Estimated by a model fitted to DFT

compound & functional & remark & work of separation [J/m²] \\
\hline
Ga(100) deposited on NbPd₃(101) & estimated r2SCAN+rVV10 & - & 3.52 \\
Pm-3m BaMoO3(110) on P-3m1 Ta2C(01-11) & estimated r2SCAN+rVV10 & - & 2.54 \\
SnO₂(100) deposited on RuTe₂(110) & estimated r2SCAN+rVV10 & - & 0.82 \\
Fd-3m ZnAl2O4(110) on Pnma GdScO3(100) & estimated r2SCAN+rVV10 & - & 3.25 \\
MgB₂(0001) deposited on LiZnP(110) & estimated r2SCAN+rVV10 & this method failed a lab check: work of separation & 2.11 \\
Bi₂MgO₆(110) deposited on VFeSb(110) & estimated r2SCAN+rVV10 & - & 4.57 \\
Na(111) deposited on W₂C(010) & estimated r2SCAN+rVV10 & - & 1.88 \\
Immm Nb3B4(001) on P6/mmm LaZn5(11-21) & estimated r2SCAN+rVV10 & - & 3.16 \\
MnAs(101̄1) deposited on LuNbO₄(010) & estimated r2SCAN+rVV10 & this method failed a lab check: work of separation & 0.69 \\
Pt₂Si₃(101̄0) deposited on tetragonal BaTiO₃(100) & estimated r2SCAN+rVV10 & this method failed a lab check: work of separation & 1.4 \\
P6/mmm HfB2(10-11) on Pnma SrSnO3(010) & estimated r2SCAN+rVV10 & this method failed a lab check: work of separation & 2.67 \\
CaMg₂N₂(0001) deposited on Bi₂O₃(010) & estimated r2SCAN+rVV10 & - & 0.61 \\
Al(100) deposited on ScSi(010) & estimated r2SCAN+rVV10 & - & 1.85 \\
TbHg(111) deposited on SrCO₃(001) & estimated r2SCAN+rVV10 & this method failed a lab check: work of separation & 1.25 \\
LaPd₃(111) deposited on Sm₂O₂S(0001) & estimated r2SCAN+rVV10 & this method failed a lab check: work of separation & 1.19 \\
Rb₃AuO(100) deposited on GaAs(100) & estimated r2SCAN+rVV10 & - & 1.36 \\